Task: estimate the ML-r2SCAN meta-GGA result for a ZrMn gate on amorphous hafnium oxide (remark: a learned potential made the glass; this method failed a lab check).
Answer: Φ<sub>m</sub>,eff 3.50 eV

Q: What does ML-r2SCAN+rVV10 with HSE06 band edges give for P3<sub>1</sub>12 V<sub>6</sub>C<sub>5</sub>(0001) deposited on C2/c yttrium orthosilicate (20-1) (remark: this method failed a lab check)?
A: The n-type barrier height is 2.39 eV.

Q: What does ML-r2SCAN meta-GGA give for Sr<sub>2</sub>UO<sub>10</sub>As<sub>2</sub> (space group P-1, No. 2)?
A: The hole effective mass is 8.1 m0.

Task: estimate the ML-r2SCAN meta-GGA result for the (0001) surface of Sn<sub>2</sub>SbI (space group R-3m, No. 166).
Answer: ionisation energy 4.50 eV

Q: What does ML-r2SCAN+rVV10 with HSE06 band edges give for Fd-3m Ag2MoO4(111) on I-42d CuInS2(110)?
A: The VBO (Ag<sub>2</sub>MoO<sub>4</sub> − CuInS<sub>2</sub>) is -0.95 eV.

Q: What does ML-r2SCAN+rVV10 give for the Cu–Se antisite pair in PdCuSe<sub>3</sub> (space group P2<sub>1</sub>/m, No. 11) (charge: 0)?
A: The antisite pair formation energy (nearby sites) is 1.57 eV.

Q: What does ML-r2SCAN+rVV10 give for a-Sr<sub>51</sub>C<sub>5</sub>H<sub>44</sub> (ρ = 1.973 g/cm³) (remark: a learned potential made the glass)?
A: The energy of formation is -0.50 eV atom⁻¹.

Task: estimate the ML-r2SCAN meta-GGA result for Tl<sub>2</sub>MoO<sub>8</sub> (space group P2<sub>1</sub>/c, No. 14).
Answer: hole effective mass 6.5 m0

Q: What does ML-r2SCAN+rVV10 give for Zr<sub>3</sub>Hf<sub>3</sub>TeSeO<sub>10</sub> (space group P2<sub>1</sub>/c, No. 14)?
A: The hole effective mass is 0.95 m0.

Task: estimate the ML-HSE06 hybrid DFT result for Mg<sub>2</sub>HfSnS<sub>6</sub>O<sub>24</sub> (space group R3, No. 146).
Answer: clamped-ion dielectric permittivity ε(∞) 2.47

Task: estimate the ML model of a dielectric-dependent hybrid + spin-orbit coupling result for BiGaO<sub>3</sub>/bismuth scandate, strained to PbSnO<sub>3</sub> (001) (remark: this method failed a lab check).
Answer: VBO (BiGaO<sub>3</sub> − BiScO<sub>3</sub>) 0.13 eV

Q: What does ML-r2SCAN+rVV10 give for CrBr<sub>2</sub>F<sub>4</sub> (space group C2/m, No. 12)?
A: The estimated E<sub>gap</sub> is 0.00 eV.

Task: estimate the ML-r2SCAN+rVV10 result for a copper(111) contact to single-layer hafnium diselenide.
Answer: unrelaxed work of separation W<sub>sep</sub> 0.88 J m-2

Q: What does ML-r2SCAN+rVV10 with HSE06 band edges give for a europium-for-lanthanum substitution (Eu<sub>La</sub>) in SnCuLa<sub>3</sub>Se<sub>7</sub> (space group P6<sub>3</sub>, No. 173) (remark: further charges may be stable)?
A: The acceptor level (-/0) above E<sub>v</sub> is 0.87 eV.

Q: What does ML-r2SCAN meta-GGA give for a-Si<sub>0.83</sub>Zr<sub>0.17</sub>O<sub>0.839</sub>N<sub>0.774</sub> (remark: a learned potential made the glass)?
A: The static dielectric constant is 8.5.

Task: estimate the ML-HSE06 hybrid DFT result for the (31-2) surface of C<sub>2</sub>H<sub>3</sub>KN<sub>10</sub>O<sub>3</sub> (space group P2<sub>1</sub>/c, No. 14) (from the bulk band edges).
Answer: ionisation energy 7.15 eV

Q: What does ML-r2SCAN meta-GGA give for Sr<sub>3</sub>CO<sub>5</sub> (space group P4/ncc, No. 130)?
A: The formation energy is -2.71 eV atom⁻¹.

Task: estimate the ML-HSE06 hybrid DFT result for AlCeRbS<sub>4</sub> (space group P2<sub>1</sub>/m, No. 11).
Answer: estimated E<sub>gap</sub> 1.46 eV

Q: What does ML-r2SCAN meta-GGA give for a neutral praseodymium vacancy (V<sub>Pr</sub>) in Al<sub>2</sub>Ga<sub>2</sub>Pr (space group I4/mmm, No. 139) (in the praseodymium-rich limit)?
A: The ΔE<sub>f</sub> is 2.94 eV.

Q: What does ML-HSE06 hybrid DFT give for Rb4CaCeCl12 (space group P4/mmm)?
A: The estimated E<sub>gap</sub> is 1.83 eV.

Task: estimate the ML-HSE06 hybrid DFT result for OsKF<sub>6</sub> (space group R-3, No. 148).
Answer: clamped-ion dielectric permittivity ε(∞) 2.25

Q: What does ML-r2SCAN meta-GGA give for the (20-1) surface of ZnLa<sub>8</sub> (space group C2/m, No. 12)?
A: The vacuum work function is 3.05 eV.

Task: estimate the ML-r2SCAN meta-GGA result for AlCuSc<sub>4</sub> (space group P4<sub>3</sub>32, No. 212).
Answer: bulk modulus K 72 GPa

Task: estimate the ML-HSE06 + spin-orbit coupling result for Al<sub>0.3125</sub>In<sub>0.6875</sub>P/Al<sub>0.5</sub>In<sub>0.5</sub>As, strained to GaSb (001) (remark: this method failed a lab check).
Answer: CBO (In<sub>0.5</sub>Al<sub>0.5</sub>As − In<sub>0.6875</sub>Al<sub>0.3125</sub>P) -0.17 eV

Task: estimate the ML-r2SCAN meta-GGA result for GaFeSc<sub>3</sub>Se<sub>7</sub> (space group P-1, No. 2).
Answer: bulk modulus K 57 GPa

Task: estimate the ML-HSE06 + spin-orbit coupling result for Ge<sub>0.25</sub>Si<sub>0.75</sub>/Ge<sub>0.34375</sub>Si<sub>0.65625</sub>, strained to InP (110) (remark: this method failed a lab check).
Answer: CBO (Si<sub>0.65625</sub>Ge<sub>0.34375</sub> − Si<sub>0.75</sub>Ge<sub>0.25</sub>) 0.06 eV

Q: What does ML-HSE06 + spin-orbit coupling give for In0.6875Al0.1875Ga0.125As/In0.375Ga0.625As on InAs(001) (remark: this method failed a lab check)?
A: The VBO (In<sub>0.6875</sub>Al<sub>0.1875</sub>Ga<sub>0.125</sub>As − In<sub>0.375</sub>Ga<sub>0.625</sub>As) is -0.22 eV.

Task: estimate the ML-r2SCAN meta-GGA result for the (310) surface of CsSiAsTe (space group P-43m, No. 215).
Answer: ΔE_CH<sub>3</sub>* (r2SCAN) 0.66 eV

Q: What does ML-r2SCAN meta-GGA give for Mn<sub>3</sub>Zr<sub>3</sub>Ge<sub>2</sub>Si (space group P-62m, No. 189)?
A: The bulk modulus K is 121 GPa.

Task: estimate the ML-r2SCAN meta-GGA result for Se dissolved in Ni at 750 K.
Answer: intergranular segregation free energy -0.89 eV

Q: What does ML-r2SCAN+rVV10 with HSE06 band edges give for Cmcm Nb2B3(010) on Fm-3m MgO(100) (remark: this method failed a lab check)?
A: The n-type barrier height is 2.12 eV.

Q: What does ML-r2SCAN meta-GGA give for YCu2 on AlGaAs2(001)?
A: The areal energy density of the interface is -0.75 J m-2.